Machine-learning estimates, not calculations

- AuSn4(001)/Mo3Ga(100) interface: ML-predicted r2SCAN+rVV10 work of interfacial separation 2.96 J/m2
- Zr3Al3C5(0001)/titanium disilicide (111) (Fddd) interface: ML-predicted r2SCAN+rVV10 work of interfacial separation 2.12 J/m2
- calcium(111)/FeB-structured hafnium monosilicide (111) interface: ML-predicted r2SCAN+rVV10 (remark: this method has passed no lab check, and failed one on pairs that react) work of separation (WoS) 1.92 J/m2
- AlInAs2(112) [zincblende (110)]/copper indium diselenide (110) interface: ML-predicted r2SCAN+rVV10 work of interfacial separation 1.34 J/m2